## melt-quenched amorphous As0.43Se0.31Sb0.21Fe0.05
ML-r²SCAN+rVV10 results
remark: a learned potential made the glass
ρ: 5.09 g/cc

## melt-quenched amorphous aluminum magnesium oxynitride (Al0.92Mg0.08O0.956N0.336)
ML-r²SCAN+rVV10 results
remark: a learned potential made the glass
ρ: 3.07 g/cc

## a-Fe0.68B0.24Si0.08
ML-r2SCAN meta-GGA results
remark: a learned potential made the glass
ρ: 6.97 g/cc

## amorphous Si63Ca25B12 oxynitride with 11% N
ML-r²SCAN+rVV10 results
remark: a learned potential made the glass
ρ: 2.56 g/cc

## melt-quenched amorphous silicon hafnium niobium oxynitride (Si0.66Hf0.28Nb0.06O1.145N0.59)
ML-r²SCAN+rVV10 results
remark: a learned potential made the glass
ρ: 4.81 g/cc

## melt-quenched amorphous In0.61Sr0.17W0.14Si0.08O1.67
ML-r²SCAN+rVV10 results
remark: a learned potential made the glass
ρ: 6.19 g/cc

## amorphous Ta64Si26Hf10 oxide
ML-r²SCAN+rVV10 results
remark: a learned potential made the glass
ρ: 6.27 g/cc

## amorphous Nb53Ni47 oxynitride with 12% N
ML-r²SCAN+rVV10 results
remark: a learned potential made the glass
ρ: 5.10 g/cc

## melt-quenched amorphous hafnium niobium oxynitride (Hf0.61Nb0.39O1.386N0.539)
ML-r²SCAN+rVV10 results
remark: a learned potential made the glass
ρ: 7.96 g/cc

## amorphous Ta50Ni37Hf13 oxide
ML-r²SCAN+rVV10 results
remark: a learned potential made the glass
ρ: 7.69 g/cc

## a-Mo0.57B0.17Pb0.16Co0.1
ML-r2SCAN meta-GGA results
remark: a learned potential made the glass
ρ: 9.86 g/cc

## melt-quenched amorphous Si0.6Mg0.27Hf0.13O1.73
ML-r²SCAN+rVV10 results
remark: a learned potential made the glass
ρ: 3.50 g/cc

## melt-quenched amorphous Nb0.46Zr0.36P0.12Ta0.06O2.32
ML-r²SCAN+rVV10 results
remark: a learned potential made the glass
ρ: 4.68 g/cc

## melt-quenched amorphous La0.53Zr0.28Hf0.12Ca0.07O1.66
ML-r²SCAN+rVV10 results
remark: a learned potential made the glass
ρ: 6.22 g/cc

## melt-quenched amorphous Se0.64Ge0.18Te0.18
ML-r²SCAN+rVV10 results
remark: a learned potential made the glass
ρ: 4.51 g/cc

## amorphous N61Si19Hf20 oxide
ML-r²SCAN+rVV10 results
remark: a learned potential made the glass
ρ: 4.24 g/cc

## melt-quenched amorphous Li0.75Ga0.14Al0.11O0.75
ML-r²SCAN+rVV10 results
remark: a learned potential made the glass
ρ: 2.96 g/cc

## melt-quenched amorphous Hf0.41Si0.36Nb0.23O2.12
ML-r²SCAN+rVV10 results
remark: a learned potential made the glass
ρ: 5.39 g/cc

## melt-quenched amorphous Zr0.83Y0.17Ox
ML-r²SCAN+rVV10 results
remark: a learned potential made the glass
ρ: 5.47 g/cc

## melt-quenched amorphous Al0.38B0.32Si0.22Y0.08O1.61
ML-r²SCAN+rVV10 results
remark: a learned potential made the glass
ρ: 2.72 g/cc

## melt-quenched amorphous Nb0.5La0.2W0.19Ti0.11O2.34
ML-r²SCAN+rVV10 results
remark: a learned potential made the glass
ρ: 5.06 g/cc

## melt-quenched amorphous Si0.65La0.27Zr0.08O1.86
ML-r²SCAN+rVV10 results
remark: a learned potential made the glass
ρ: 3.80 g/cc

## amorphous As47W40Ca13 oxide
ML-r²SCAN+rVV10 results
remark: a learned potential made the glass
ρ: 4.78 g/cc

## melt-quenched amorphous Si0.61Al0.26B0.13O1.8
ML-r²SCAN+rVV10 results
remark: a learned potential made the glass
ρ: 2.28 g/cc

## melt-quenched amorphous Te0.51As0.4Ga0.09
ML-r²SCAN+rVV10 results
remark: a learned potential made the glass
ρ: 5.31 g/cc

## amorphous Sb27Ge4S69
ML-r²SCAN+rVV10 results
remark: a learned potential made the glass
ρ: 3.54 g/cc

## a-In-Si-Zn-O (cation ratio In:Si:Zn = 40:37:23)
ML-r²SCAN+rVV10 results
remark: a learned potential made the glass
ρ: 4.86 g/cc

## melt-quenched amorphous Te0.64Hf0.26S0.1
ML-r²SCAN+rVV10 results
remark: a learned potential made the glass
ρ: 6.76 g/cc

## melt-quenched amorphous Ag0.52Si0.48
ML-r²SCAN+rVV10 results
remark: a learned potential made the glass
ρ: 6.71 g/cc

## melt-quenched amorphous silicon boron aluminum oxynitride (Si0.6B0.3Al0.1O1.075N0.483)
ML-r²SCAN+rVV10 results
remark: a learned potential made the glass
ρ: 2.38 g/cc

## melt-quenched amorphous silicon barium oxynitride (Si0.78Ba0.22O0.712N0.712)
ML-r²SCAN+rVV10 results
remark: a learned potential made the glass
ρ: 3.52 g/cc

## amorphous Ge32S52Te16
ML-r²SCAN+rVV10 results
remark: a learned potential made the glass
ρ: 3.40 g/cc